Crystal & Symmetry & System & Theory & Remark & Result \\
\hline
amorphous Al0.75In0.2Ta0.05O1.55 & - & - & ML-r²SCAN+rVV10 & a learned potential made the glass & mass density ρ_m 4.39 g/cc \\
cubic magnesium cobalt phosphide (Mg4Co7P6) & Im-3m & - & ML-r²SCAN & - & ΔH_f -0.56 eV atom⁻¹ \\
junction between Si and In0.25Al0.375Ga0.375P, pseudomorphic on GaAs(001) & - & - & ML-HSE06 with spin–orbit coupling & this method failed a lab check & valence band step from In0.25Al0.375Ga0.375P to Si 0.43 eV \\
monoclinic yttrium gallium selenide (YGaSe3) & C2/c & neutral missing Se atom (v_Se), Se-rich growth conditions & ML-r²SCAN & - & defect formation enthalpy ΔH_f 2.47 eV \\